Rough figures, taken from calculations and perturbed at random

α-Al2O3, C on O's site next to N on O's site
functional: approximate HSE06
remark: C_O–N_O(+5) may not be converged; the host may rearrange around C_O–N_O(+3)
transition level above valence band (+5/+3): 0.98 eV

Hf0.5Zr0.5O2 in hafnia's polar orthorhombic form, with Hf and Zr in alternate (001) planes, W_Hf substitution beside substitutional Al on the Zr sublattice
functional: approximate HSE06
transition level above valence band (+2/+1): 1.24 eV

monoclinic HfO2, Nb atom occupying a Hf site paired with a vacant O site
functional: approximate HSE06
-2/-3 level relative to the VBM: 5.41 eV